## amorphous Si61Y27Mg12 oxide
an ML model of a learned potential results
ρ: 3.2 g/cm3